InGaAs<sub>2</sub>(001) with an IrGa overlayer by ML-r2SCAN with HSE06 band edges (remark: this method failed a lab check) -> Schottky barrier height for electrons -0.05 eV
InAlP<sub>2</sub>(001) with a LaIr<sub>5</sub> overlayer by ML-r2SCAN with HSE06 band edges (remark: this method failed a lab check) -> Schottky barrier height for electrons 0.94 eV
4H-SiC(0001) with an YCu<sub>2</sub> overlayer by ML-r2SCAN with HSE06 band edges (remark: this method failed a lab check) -> Schottky barrier height for electrons 1.31 eV
Si(111) with a Sc<sub>3</sub>RuC<sub>4</sub> overlayer by ML-r2SCAN with HSE06 band edges (remark: this method failed a lab check) -> Schottky barrier height for electrons 0.35 eV